Estimated by a model fitted to DFT

[ML-r2SCAN+rVV10] LiPb(10-11) [R-3m] on a HfZrO4(001) [P-1] [baddeleyite (001)] substrate (remark: this method failed a lab check: work of separation): work of separation = 1.51 J/m²
[ML-r2SCAN+rVV10] Cu(111) [Fm-3m] on a GaN(110) [F-43m] substrate (remark: this method failed a lab check: work of separation): work of separation = 1.93 J/m²
[ML-r2SCAN+rVV10] Mo2B(101) [I4/mcm] on a ZrH2(101) [I4/mmm] substrate: work of separation = 3.34 J/m²
[ML-r2SCAN+rVV10] I4/mcm Ta2Ni(110) on P4/nmm ZrS(001): work of separation = 2.82 J/m²
[ML-r2SCAN+rVV10] rhombohedral perovskite-type LaAlO3(10−14)/Co(0001) interface (remark: this method failed a lab check: a work of adhesion's change between two substrates): work of separation = 1.36 J/m²
[ML-r2SCAN+rVV10] Ta5Si3(101) [I4/mcm] on an AgCoO2(0001) [P63/mmc] substrate (remark: this method failed a lab check: work of separation): work of separation = 3.27 J/m²
[ML-r2SCAN+rVV10] Pmn21 Cu2MgSiS4(010) on Immm Rb2PtS2(001): work of separation = 0.38 J/m²
[ML-r2SCAN+rVV10] MoSi-terminated A15-type Mo3Si(001)/Bi(0001) interface (remark: this method has passed no lab check, and failed one on pairs that react): work of separation = 1.5 J/m²
[ML-r2SCAN+rVV10] HfSi(001) [Pnma] on a Ca4Bi2O(001) [I4/mmm] substrate (remark: this method failed a lab check: work of separation): work of separation = 0.99 J/m²
[ML-r2SCAN+rVV10] Pt(001) on SnO2(100) (rutile structure) (remark: this method failed a lab check: a work of adhesion's change between two substrates): work of separation = 1.76 J/m²
[ML-r2SCAN+rVV10] VIr3(100) [Pm-3m] on a HfGe2(010) [Cmcm] substrate: work of separation = 5.32 J/m²
[ML-r2SCAN+rVV10] Ba2MgWO6(100) [Fm-3m] on a KZnF3(100) [Pm-3m] substrate: work of separation = 2.15 J/m²